Ra₂GaB₃O₈ (space group P2₁/c), temperature: 300
functional: ML-r2SCAN+rVV10
κL (avg., isotopically pure, 300 K, r2SCAN-BTE): 1.47 W m⁻¹ K⁻¹

TiZn₂BiW₃O₁₂ (space group P1)
functional: ML-DFT-PBEsol
E_f: -1.96 eV atom⁻¹

melt-quenched amorphous As₇Sb₆Se₃₉S₄₈
functional: ML-r2SCAN+D3
remark: a learned potential made the glass
predicted electronic band gap ignoring tail states: 1.73 eV

Hf₂AlB₂RhO₁₀ (space group Cmce)
functional: ML-r2SCAN and HSE06
static dielectric constant: 12.1

Ba₀.₅Sr₀.₅TiO₃/NaSbO₃ on a (001) BiSc₀.₇₅Lu₀.₂₅O₃ substrate
functional: an ML model of a dielectric-dependent hybrid + SOC
remark: this method failed a lab check
electron barrier from Ba₀.₅Sr₀.₅TiO₃ into NaSbO₃: -1.33 eV

Mn₂Al₃Te₂Rh (space group P1̄)
functional: ML-DFT (r2SCAN)
bulk elastic modulus: 40.4 GPa

Rb3GeAu2O4 (space group Cm)
functional: ML-DFT (r2SCAN)
E_f: -1.31 eV atom⁻¹

Cr₃FeI₂F₁₈ (space group P1̄), 300 K
functional: ML-r2SCAN+U
phonon thermal conductivity of the isotopically pure crystal: 1.70 W m⁻¹ K⁻¹